crystal, symmetry, case, method, remark, result
Cd₀.₂₅Mg₀.₇₅S₀.₅₆₂₅Te₀.₄₃₇₅/Cd₀.₁₂₅Mg₀.₈₇₅Se₀.₉₃₇₅Te₀.₀₆₂₅ heterojunction on a (001) AlP substrate, -, -, ML-HSE06 + spin-orbit coupling, this method failed a lab check, hole barrier from the first layer into the second 0.68 eV
ordered Mg₀.₅Cd₀.₅Te, "P-4m2, tetragonal", "Al_Mg defect, in the growth regime where the defect forms most readily", ML-r2SCAN+rVV10 with HSE06 band edges, further charges may be stable, formation energy with Fermi level in mid gap -0.06 eV
Zn₀.₄₃₇₅Mg₀.₅₆₂₅S₀.₈₇₅Se₀.₁₂₅/Al₀.₂₅Ga₀.₇₅As heterojunction on a (001) InP₀.₇₅Sb₀.₂₅ substrate, -, -, ML-HSE06 + spin-orbit coupling, this method failed a lab check, electron barrier from the first layer into the second -0.43 eV
FeGe₃, "Imma, orthorhombic", -, ML-DFT (r2SCAN), -, plasma frequency 2.24 eV
Pt₈Si₂N (11-3) surface, "C2/m, monoclinic", -, ML-DFT (r2SCAN), -, work function 5.38 eV
Na₈Ca₂₅Ag₁₂Cl₅, "Cmcm, orthorhombic", -, ML-DFT (r2SCAN), -, bulk modulus 23.3 GPa
ScCoB₂ (111) surface, "Amm2, orthorhombic", -, ML-DFT (r2SCAN), -, adsorption energy of S by r2SCAN -2.77 eV
GaSb (001) covered by HfPd₃, -, -, ML-r2SCAN with HSE06 band edges, this method failed a lab check, electron barrier 0.42 eV
WRh₃Ir₂Al₄, "P4mm, tetragonal", -, ML-DFT (r2SCAN), -, formation energy -0.84 eV per atom
Ca(CO2)2·H2O, P21, -, ML-DFT (r2SCAN), -, shear modulus 24.1 GPa
In0.1875Al0.8125N/Al0.875Ga0.125N on Al0.1875Ga0.8125N(0001), -, -, ML-HSE06 + spin-orbit coupling, this method failed a lab check, electron barrier from the first layer into the second 0.86 eV
CsFe(SO₄)₂, "P-3, trigonal", at 300 kelvin, ML-r2SCAN+U, -, isotopically pure lattice thermal conductivity 1.60 W/(m K)